Estimated by a model fitted to DFT

Im-3 CoSb3(110) on R-3m RbNdS2(10-14) was studied in ML-r²SCAN+rVV10, where its work of separation (WoS) equals 0.74 J/m². the vanadium aluminum carbide (10-10)/platinum silicide (101) interface was studied in ML-r²SCAN+rVV10, where its work of separation (WoS) equals 2.22 J/m². Within ML-r²SCAN+rVV10, the Co2FeAl (100)/AgLaOS (001) interface (remark: this method failed a lab check: work of separation) is found to have a work of separation (WoS) of 2.16 J/m². Within ML-r²SCAN+rVV10, the InGaSb2 (100) [zincblende (110)]/hexagonal molybdenum ditelluride (0001) interface is found to have a work of separation (WoS) of 0.26 J/m². Im-3m Fe(110) on Fm-3m Co2MnGe(100) was studied in ML-r²SCAN+rVV10, where its work of separation (WoS) equals 5.09 J/m². Within ML-r²SCAN+rVV10, the nickel disilicide (111)/hafnium (10-11) interface is found to have a work of separation (WoS) of 3.78 J/m². Within ML-r²SCAN+rVV10, the dirhodium phosphide (111)/nickel germanide (011) interface is found to have a work of separation (WoS) of 2.43 J/m². C2/m Nb6C5(11-1) on Fm-3m TbTe(100) was studied in ML-r²SCAN+rVV10, where its work of separation (WoS) equals 1.71 J/m².